| formula | symmetry | system | method | remark | result |
|---|---|---|---|---|---|
| junction between NaSbO₃ and PbSnO₃ on a (001) NdScO₃ substrate | - | - | an ML model of a dielectric-dependent hybrid+SOC | this method failed a lab check | valence-band edge of NaSbO₃ above that of PbSnO₃ -1.08 eV |
| tetragonal PtIr₅Mn₂ | I4/mmm | - | ML-r2SCAN | - | estimated electronic band gap 0.00 eV |
| tetragonal Be₂GeS₄ | I4̄ | S_Be–Be_S double antisite, charge: 0 | ML-r²SCAN+rVV10 | - | energy cost of swapping two nearby atoms 5.93 eV |
| Sc3Os on amorphous ZrO2 with 7 O/nm² between them | - | - | ML-r2SCAN | a learned potential made the glass; this method failed a lab check | metal gate effective work function 3.50 eV |
| interface between Zn(0001) and ZnWO₄(010) | - | - | ML-r²SCAN+rVV10 | this method failed a lab check | work of separation 0.50 J m⁻² |
| tetragonal Ag₆GeS₅ | I4̄m2 | (112) surface | ML-r2SCAN | - | E_surf 0.34 J m⁻² |
| trigonal ScHf₂N₂ | P3̄m1 | - | ML-r2SCAN | - | bulk modulus 184 GPa |
| AgMg(110) on Hf-ended SrHfO3(101) (orthorhombic perovskite structure) | - | - | ML-r²SCAN+rVV10 with HSE06 band edges | - | n-SBH 1.94 eV |
| hexagonal Sn₃Ir₂PdY₃ | P6̄2m | - | ML-r2SCAN | - | G-modulus 55 GPa |
| triclinic Zr₈Se₅N₄O₅ | P1̄ | - | ML-r2SCAN | - | static k value 23.2 |
| glassy gallium-germanium-tellurium-selenium (6 at.% Ga, 29 at.% Ge, 21 at.% Te and 44 at.% Se) | - | - | ML-r²SCAN+D3 | a learned potential made the glass | estimated Eg excluding tail states 1.29 eV |
| Br in Cu at 500 K | - | - | ML-r2SCAN | - | free energy change per solute atom on segregation from the bulk to grain boundaries -1.15 eV |
| bilayer VI2 | - | - | ML-r²SCAN+rVV10 | this method failed a lab check | work of separation 0.206 J m⁻² |
| orthorhombic InPdCa | Pnma | (101) surface | ML-r2SCAN | - | workfunction 3.08 eV |
| junction between InN and InAlAs (In content 87.5%) on a (001) InP substrate | - | - | ML-HSE06+SOC | this method failed a lab check | conduction-band edge of In₀.₈₇₅Al₀.₁₂₅As above that of InN 0.32 eV |
| amorphous B72Li15Si13 oxide | - | - | ML-r²SCAN+rVV10 | a learned potential made the glass | formation energy E_f -2.60 eV/atom |